A fitted model's guesses for materials that may not exist (not simulated directly):

ML-r²SCAN gives CoAu3Zn4 (space group I4/mmm) a bulk modulus of 134 GPa.

ML-r²SCAN gives NbV12N3 (space group P-1) a bulk modulus of 224 GPa.

ML-r²SCAN gives SnCu2Se2S (space group Cc) a bulk modulus of 65 GPa.

ML-r²SCAN predicts that Ga3Pt4Sr2P (space group C2) has a bulk modulus of 103 GPa.

ML-r²SCAN predicts that ThPd6Sn (space group Fm-3m) has a bulk modulus of 156 GPa.

ML-r²SCAN predicts that Fe5Nb2Zr (space group P6_3mc) has a bulk modulus of 157 GPa.

ML-r²SCAN predicts that BaBeSiO4 (space group Cm) has a bulk modulus of 94 GPa.

ML-r2SCAN+rVV10 gives C12H8AgF3N2O4S (space group P-1) a bulk modulus of 17.2 GPa.

ML-r²SCAN predicts that Mo2W3V2 (space group C2/m) has a bulk modulus of 270 GPa.

ML-r²SCAN predicts that titanium(IV) nitride (space group I-43m) has a bulk modulus of 214 GPa.

ML-r2SCAN+rVV10 predicts that NaGe30NbTe8Se24 (space group R3m) has a bulk modulus of 35.6 GPa.

ML-r²SCAN gives GaSi2 (space group Cmmm) a bulk modulus of 78 GPa.